Machine-learning estimates for materials that may not exist:

Crystal, Symmetry, System, Method, Remark, Result
LiHo4Al3, No. 139, -, ML-r2SCAN meta-GGA, -, intrinsic resistivity at 300 K 55 μΩ-cm
Ni2HTeO6, No. 1, "(1-11) surface plane, from the bulk band edges", ML-HSE06 hybrid DFT, -, IP 7.22 eV
Gd2GaSn, No. 38, (031) surface plane, ML-RPBE, -, RPBE adsorption energy of Cl -2.17 eV
Na2MnF4, Pbam, -, ML-r2SCAN+U, -, electron effective mass 0.55 m₀
BaBi3, No. 221, (211) surface plane, ML-r2SCAN meta-GGA, -, γ_surf 0.37 J/m²
"GaSb/Hg0.4375Zn0.125Mg0.4375Se heterojunction, pseudomorphic on GaSb(001)", -, -, ML-HSE06 with spin–orbit coupling, this method failed a lab check, barrier height for electrons going from GaSb to Hg0.4375Zn0.125Mg0.4375Se -0.60 eV
Ni, Fm-3m, dilute Cu solute, ML-r2SCAN meta-GGA, -, E_sol relative to the pure solute element 0.18 eV
Cu3Be2O5, No. 165, -, ML-r2SCAN+U+rVV10, -, m_h 3.07 m₀
film of LaZn5 on GaP (100), -, -, ML-r2SCAN with HSE06 band edges, this method failed a lab check, Schottky barrier to the conduction band 0.92 eV
silver aluminium telluride, No. 115, -, ML-r2SCAN+rVV10, -, formation enthalpy -0.36 eV per atom
Mn4Al8N3, No. 221, "neutral point defect V_Mn, Mn-rich", ML-r2SCAN meta-GGA, -, formation energy E_f 0.69 eV
W2FeTe2, No. 127, "Fe/W site exchange, charge: 0", ML-r2SCAN meta-GGA, -, defect formation energy E_form of a closely spaced antisite pair 1.55 eV
strontium titanium oxide, No. 140, (100) surface plane, an ML model of the study of adsorption in HSE06 (starting from r2SCAN's structures), -, ΔE_ads(OH) at the HSE06 level 1.28 eV
K4BaSnBi2Te2, C2, -, ML-r2SCAN meta-GGA, -, "isotope-pure κ_ph at T = 300 K, averaged over directions (BTE, r2SCAN) 0.52 W m-1 K-1"
CsAg(NO3)2, No. 12, -, ML-r2SCAN meta-GGA, without LO-TO splitting, top zone-centre optical mode 1458 cm^-1
NaCl (100) (Fm-3m) with an InNbO4 (010) (P2/c) overlayer, -, -, ML-r2SCAN+rVV10, this method failed a lab check, ideal work of separation (W_sep) 0.64 J/m²
Ba4ZrV3O12, No. 2, calculated at 300 K, ML-r2SCAN+U, -, lattice contribution to thermal conductivity in the isotopically pure limit 2.90 W m-1 K-1
amorphous 75.8SiO2-19.9La2O3-4.3Ta2O5 (mol%), -, -, an ML model of a learned potential, -, mass per unit volume 4.04 g/cm³
Y2V3As3O18, No. 63, -, ML-r2SCAN meta-GGA, -, shear elastic modulus 40.2 GPa
TaC (100) (Fm-3m)/KZnF3 (100) (Pm-3m) interface, -, -, ML-r2SCAN+rVV10 with HSE06 band edges, this method failed a lab check, Schottky barrier to the conduction band 1.45 eV
Ge(SeO3)2, No. 205, point defect H_i, ML-HSE06 hybrid DFT, further charges may be stable, trap level E_t − E_v (+1/0) 3.41 eV
"AgNbO3/BaZrO3 heterojunction, pseudomorphic on Ba0.5Pb0.5TiO3(001)", -, -, an ML model of a dielectric-dependent hybrid with spin–orbit coupling, this method failed a lab check, barrier height for electrons going from AgNbO3 to BaZrO3 1.97 eV
ThTaN3, No. 161, (01-12) surface plane, ML-r2SCAN meta-GGA, -, γ_surf 1.64 J/m²
PtGeOsO6, P312, -, ML-r2SCAN meta-GGA, -, static ε_r 19.3